Estimates for ideal, clean interfaces

Compound & Functional & Remark & W$_{sep}$ [J m-2] \\
\hline
cubic ScNi$_{2}$ (111) on monoclinic In$_{2}$Si$_{2}$O$_{7}$ (010) & estimated r²SCAN+rVV10 & this method failed a lab check: work of separation & 3.26 \\